# Approximate values from a learned model for possibly hypothetical materials

La2GaSbO7 (Imma); ML-DFT (r2SCAN); static dielectric constant 20.5
amorphous Si69B20Zr11 oxide; ML-r2SCAN+rVV10 (remark: a learned potential made the glass); formation energy -2.95 eV/atom
AuSr deposited on a-HfO$_{2}$; ML-DFT (r2SCAN) (remark: a learned potential made the glass; this method failed a lab check); effective work function 3.32 eV
In3AlSb4 (P-43m), interstitial H, in the growth that favours it most; ML-r2SCAN+rVV10 with HSE06 band edges (remark: further charges may be stable); formation energy with Fermi level in mid gap 1.87 eV
monolayer bismuth oxyiodide on a nickel monoaluminide (110) electrode; ML-r2SCAN+rVV10 with HSE06 band edges (remark: this method failed a lab check); electron barrier -0.17 eV
amorphous SiO$_{2}$/HfO$_{2}$ stack with an oxide layer whose cations are 75% polonium and 25% thorium; ML-DFT (r2SCAN) (remark: a learned potential made the glass; this method failed a lab check; the HfO2 is largely crystalline); threshold shift -0.820 V
K$_{8}$Hg$_{2}$In$_{5}$VTe$_{16}$ (I$\bar{4}$m2), (114) surface plane; ML-r2SCAN+rVV10; surface energy 0.38 J/m²
Fd-3m ZnRh2O4(100) on P213 FeSi(100); ML-r2SCAN+rVV10 with HSE06 band edges; valence offset (film less substrate) -0.62 eV
GaAlO$_{3}$ (R32), S at the O position, optimal growth conditions for forming the defect; ML-r2SCAN with HSE06 band edges (remark: further charges may be stable); formation energy with Fermi level in mid gap 3.32 eV
NiWSi$_{2}$ (Pmc2$_{1}$), (102) surface plane; ML-DFT (r2SCAN); adsorption energy of H2O by r2SCAN -0.68 eV
Pb8Zr7TiO24 (Pm-3m); ML-hybrid DFT (HSE06); electronic permittivity 5.60
junction between strontium titanate and BaZr$_{x}$Ge$_{1-x}$O$_{3}$ (x = 0.5), (001) orientation, at the in-plane lattice constant of LaInO$_{3}$; an ML model of a dielectric-dependent hybrid + spin-orbit coupling (remark: this method failed a lab check); hole barrier from the first layer into the second 0.61 eV
BiCoSbO$_{5}$ (Pmna); ML-r2SCAN+U; mean electron effective mass 0.54 electron masses
CuZn(110) on zinc aluminate (001) (spinel structure); ML-r2SCAN+rVV10 with HSE06 band edges; electron barrier 2.65 eV
melt-quenched amorphous Al–Ti–Nb–O (12.5 at.% Al, 10.8 at.% Ti, 10.4 at.% Nb and 66.3 at.% O); ML-DFT (r2SCAN) (remark: a learned potential made the glass); static dielectric constant 18.6
LuRuO6 (R-3), (01-12) surface; ML-DFT (r2SCAN); work function 6.52 eV